Properties predicted by machine learning (not first-principles results)

ZrO$_2$-Nb$_2$O$_5$-TiO$_2$ glass (27.2 mol% TiO$_2$ and 18.3 mol% Nb$_2$O$_5$, balance ZrO$_2$) by ML-r2SCAN+rVV10 (remark: a learned potential made the glass) -> formation energy per atom (E$_{form}$) -3.31 eV per atom
H$_{49}$B$_{45}$Te$_6$ glass (1.976 g/cm3) by ML-r2SCAN+rVV10 (remark: a learned potential made the glass) -> formation energy per atom (E$_{form}$) 0.09 eV per atom
Nb$_{56}$N$_{21}$Co$_{13}$H$_{10}$ glass (2.137 g/cm3) by ML-r2SCAN+rVV10 (remark: a learned potential made the glass) -> formation energy per atom (E$_{form}$) -0.38 eV per atom
Zn$_{63}$H$_{37}$ glass (1.818 g/cm3) by ML-r2SCAN+rVV10 (remark: a learned potential made the glass) -> formation energy per atom (E$_{form}$) 0.09 eV per atom
amorphous B61Y19Co20 by ML-r²SCAN (remark: a learned potential made the glass) -> formation energy per atom (E$_{form}$) -0.27 eV per atom
P$_2$O$_5$-SiO$_2$-ZrO$_2$-ZnO glass (36.1 mol% P$_2$O$_5$, 16.3 mol% ZrO$_2$ and 9.5 mol% ZnO, balance SiO$_2$) by ML-r2SCAN+rVV10 (remark: a learned potential made the glass) -> formation energy per atom (E$_{form}$) -2.65 eV per atom
amorphous Y73Si27 oxide by ML-r2SCAN+rVV10 (remark: a learned potential made the glass) -> formation energy per atom (E$_{form}$) -3.64 eV per atom
Al$_2$O$_3$-HfO$_2$-SiO$_2$ glass (30.9 mol% HfO$_2$ and 6.5 mol% SiO$_2$, balance Al$_2$O$_3$) by ML-r2SCAN+rVV10 (remark: a learned potential made the glass) -> formation energy per atom (E$_{form}$) -3.32 eV per atom
Se$_{45}$Ge$_{21}$Sb$_{20}$Te$_{14}$ glass by ML-r2SCAN+rVV10 (remark: a learned potential made the glass) -> formation energy per atom (E$_{form}$) -0.12 eV per atom
In$_2$O$_3$-SnO$_2$-Nb$_2$O$_5$-SiO$_2$ glass (32.6 mol% In$_2$O$_3$, 14.5 mol% SiO$_2$ and 12.3 mol% Nb$_2$O$_5$, balance SnO$_2$) by ML-r2SCAN+rVV10 (remark: a learned potential made the glass) -> formation energy per atom (E$_{form}$) -2.11 eV per atom
Se$_{57}$As$_{29}$In$_{14}$ glass by ML-r2SCAN+rVV10 (remark: a learned potential made the glass) -> formation energy per atom (E$_{form}$) -0.22 eV per atom
Fe$_{49}$Co$_{19}$P$_{18}$Zr$_{14}$ glass by ML-r²SCAN (remark: a learned potential made the glass) -> formation energy per atom (E$_{form}$) -0.26 eV per atom
amorphous Ge76Ti24 oxide by ML-r2SCAN+rVV10 (remark: a learned potential made the glass) -> formation energy per atom (E$_{form}$) -2.08 eV per atom
Si$_{42}$B$_{37}$P$_{21}$ glass by ML-r²SCAN (remark: a learned potential made the glass) -> formation energy per atom (E$_{form}$) 0.05 eV per atom
amorphous Si56B36La8 oxide by ML-r2SCAN+rVV10 (remark: a learned potential made the glass) -> formation energy per atom (E$_{form}$) -2.89 eV per atom
Si$_{0.77}$Y$_{0.23}$O$_{0.75}$N$_{0.75}$ glass by ML-r2SCAN+rVV10 (remark: a learned potential made the glass) -> formation energy per atom (E$_{form}$) -2.17 eV per atom
amorphous Ga14Ge6Te80 by ML-r2SCAN+rVV10 (remark: a learned potential made the glass) -> formation energy per atom (E$_{form}$) -0.04 eV per atom
amorphous As2Ge98 by ML-r2SCAN+rVV10 (remark: a learned potential made the glass) -> formation energy per atom (E$_{form}$) 0.20 eV per atom
amorphous Si82Zr18 oxynitride with 18% N by ML-r2SCAN+rVV10 (remark: a learned potential made the glass) -> formation energy per atom (E$_{form}$) -2.67 eV per atom
Fe$_{65}$P$_{18}$Si$_{17}$ glass by ML-r²SCAN (remark: a learned potential made the glass) -> formation energy per atom (E$_{form}$) -0.15 eV per atom
Ti$_{0.73}$Si$_{0.27}$O$_2$ glass by ML-r2SCAN+rVV10 (remark: a learned potential made the glass) -> formation energy per atom (E$_{form}$) -3.18 eV per atom
La$_{0.5}$Sc$_{0.5}$O$_{1.05}$N$_{0.3}$ glass by ML-r2SCAN+rVV10 (remark: a learned potential made the glass) -> formation energy per atom (E$_{form}$) -3.24 eV per atom
amorphous B31.9Al12.5Zr1.8O21N32.8 by ML-r2SCAN+rVV10 (remark: a learned potential made the glass) -> formation energy per atom (E$_{form}$) -1.67 eV per atom
Fe$_{80}$Ta$_8$Hf$_7$Zn$_5$ glass by ML-r²SCAN (remark: a learned potential made the glass) -> formation energy per atom (E$_{form}$) 0.10 eV per atom
Sc$_2$O$_3$-doped SiO$_2$ glass (5.8 mol% Sc$_2$O$_3$) by ML-r2SCAN+rVV10 (remark: a learned potential made the glass) -> formation energy per atom (E$_{form}$) -3.03 eV per atom
In$_2$O$_3$-MgO-SnO$_2$-La$_2$O$_3$ glass (37.1 mol% MgO, 20 mol% SnO$_2$ and 2.9 mol% La$_2$O$_3$, balance In$_2$O$_3$) by ML-r2SCAN+rVV10 (remark: a learned potential made the glass) -> formation energy per atom (E$_{form}$) -2.09 eV per atom
amorphous Ta47Sb37In16 oxide by ML-r2SCAN+rVV10 (remark: a learned potential made the glass) -> formation energy per atom (E$_{form}$) -2.32 eV per atom
SiO$_2$-ZnO-SnO$_2$ glass (37 mol% ZnO and 19 mol% SnO$_2$, balance SiO$_2$) by ML-r2SCAN+rVV10 (remark: a learned potential made the glass) -> formation energy per atom (E$_{form}$) -2.28 eV per atom
Al$_2$O$_3$-B$_2$O$_3$-TiO$_2$ glass (15 mol% B$_2$O$_3$ and 13.1 mol% TiO$_2$, balance Al$_2$O$_3$) by ML-r2SCAN+rVV10 (remark: a learned potential made the glass) -> formation energy per atom (E$_{form}$) -3.11 eV per atom
B$_{64}$C$_{36}$ glass (1.972 g/cm3) by ML-r2SCAN+rVV10 (remark: a learned potential made the glass) -> formation energy per atom (E$_{form}$) 0.39 eV per atom
Hf$_{0.68}$Al$_{0.32}$O$_{0.96}$N$_{0.59}$ glass by ML-r2SCAN+rVV10 (remark: a learned potential made the glass) -> formation energy per atom (E$_{form}$) -2.78 eV per atom
W$_{46}$Ni$_{24}$Co$_{23}$Zr$_7$ glass by ML-r²SCAN (remark: a learned potential made the glass) -> formation energy per atom (E$_{form}$) 0.22 eV per atom